Surrogate-model predictions for known or invented materials (not calculations).

When rhombohedral uranyl sulfate [#161] is calculated with ML-r²SCAN, the static dielectric constant κ is 7.0.